Estimates, from a fitted model

# ML-estimated thermal conductivity [W/(m K)]
KAg9Te5 is 0.21
Hf1.12Au0.049Ir0.931Sb0.9 is 4.5
PrPdBi is 1.8
NbCoSi is 11
MnIn2SiSe6 is 1.2
Ba2Ga5Zr5 is 3.2
Rb6CuO4 (P6_3mc, hexagonal) is 1.1
ZnSnP1.45As0.55 is 3.8
Sr(HO)2 (P-3m1, trigonal) is 8
BaC0.95Si0.05O3 is 1.9
HPb2Br5 is 0.39
Sc0.21Ga0.79N is 16
EuAgPt is 25
DyAl3Br12 is 0.57
Ba3SnS5 is 0.9
AlTlTe2 is 0.61